SnO<sub>2</sub> (Pbcn, #60), point defect H<sub>i</sub> | ML-r2SCAN with HSE06 band edges (remark: further charges may be stable) | (+/0) thermodynamic transition level above the valence band edge: 3.11 eV